# Properties predicted by machine learning for possibly hypothetical materials (not first-principles results)

orthorhombic YTaFe5Si2Au3 (Pmm2); ML-DFT-r2SCAN; bulk modulus K: 142 GPa
antifluorite Mg2C, substitutional Tb on the Mg site; ML-r2SCAN with HSE06 band edges (remark: further charges may be stable; 4f levels left out); transition level ε(0/+) measured from the VBM: 1.4 eV
monoclinic La4O4C3 (Pm); ML-DFT-r2SCAN; G-modulus: 41 GPa
Ru(0001) in contact with rutile-structured TiO2(101); ML-r2SCAN+rVV10 with HSE06 band edges; electron Schottky barrier: 0.7 eV
trigonal Fe2Mg7 (0001) (P-31m); ML-RPBE; E_ads(Cl) from RPBE: -1.7 eV
Pca21 Bi2MoO6(100) on Pm-3m TbMg(110); ML-r2SCAN+rVV10 (remark: this method failed a lab check); work of separation per unit area: 3.7 J/m^2
orthorhombic Al2MgAs2Te (Cmc21), substitutional Br on the Te site; ML-DFT-HSE06 (remark: further charges may be stable); transition level ε(0/+) measured from the VBM: 2.3 eV
AgLi2SbBr6 (R3); ML-r2SCAN+rVV10; hole mass: 1.9 mₑ
β-Al0.5In0.25Ga1.25O3/β-Al0.5Ga1.5O3 interface, coherently strained to (010)-oriented β-Al0.25In0.25Ga1.5O3; an ML model of a dielectric-dependent hybrid with spin–orbit coupling (remark: this method failed a lab check); barrier height for electrons going from β-Al0.5In0.25Ga1.25O3 to β-Al0.5Ga1.5O3: 0.2 eV
FrMg3Cr4AuS10 (P-1); ML-r2SCAN+rVV10 (remark: without LO-TO splitting); highest Γ-point phonon frequency: 389 cm⁻¹
Pd3Zn2Be (I4/mmm); ML-DFT-r2SCAN; plasma energy: 6.8 eV
hexagonal Ca9C6Se14S7 (P6/mmm); ML-r2SCAN+U; conduction-band effective mass: 1.0 mₑ
Pd2Ga on GaN(0001); ML-r2SCAN with HSE06 band edges (remark: this method failed a lab check); electron Schottky barrier: 1.1 eV
monoclinic CuTi8Ca2Sr2O22 (C2); ML-DFT-HSE06; ε_inf: 5.4
trigonal CoNaRbSeS (P-3m1), S vacancy; ML-DD-RSH-CAM (remark: further charges may be stable); acceptor ionization energy (-/0): 3.1 eV
amorphous Ge43Sb4Si14Se21S18; an ML model of a learned potential; specific mass: 3.9 g/cm^3
Re(10-10)/monolayer GaS contact; ML-r2SCAN+rVV10; rigid work of separation: 1.7 J/m^2
orthorhombic RuPt3Dy4 (Pmm2); ML-DFT-r2SCAN; bulk resistivity at room temperature: 24 uOhm cm
monoclinic SnMgNa2S4 (C2); ML-r2SCAN+rVV10; G-modulus: 16 GPa
non-crystalline Hf0.63La0.32Al0.05OxNy (N/(N+O) = 0.5); ML-r2SCAN+rVV10 (remark: a learned potential made the glass); E_form: -2.7 eV per atom
monoclinic LaRbGeSe4 (P21); ML-DFT-r2SCAN; clamped-ion permittivity ε_∞ computed with the r2SCAN functional: 5.1
trigonal Zr4Cu5Ge2Pd3C3 (P3m1), Cu diffusion via vacancies, path: the easiest; ML-r2SCAN on a learned potential's paths; migration barrier E_m: 0.7 eV
trigonal SnMgTeO6 (P-31c); ML-DFT-r2SCAN; conduction-band effective mass: 0.3 mₑ
Os(10-10)/monolayer WSSe (Se side down) contact; ML-r2SCAN+rVV10; rigid work of separation: 1.4 J/m^2